Estimates from a network trained on simulations for known or invented materials.

With ML-r²SCAN, we obtain for the In3W/amorphous Al2O3 interface (remark: a learned potential made the glass) a unrelaxed work of separation of 0.47 J/m². With ML-r²SCAN, we obtain for the WSi/amorphous ZrO2 interface (remark: a learned potential made the glass) a unrelaxed work of separation of 1.68 J/m². Calculations on the Ta3Pt/amorphous ZrO2 interface, interfacial oxygen 4.5 nm⁻² with ML-r²SCAN (remark: a learned potential made the glass) yield a unrelaxed work of separation of 3.74 J/m². Calculations on the crystalline Hf3La/amorphous Al2O3 interface with ML-r²SCAN (remark: a learned potential made the glass) yield a unrelaxed work of separation of 3.81 J/m².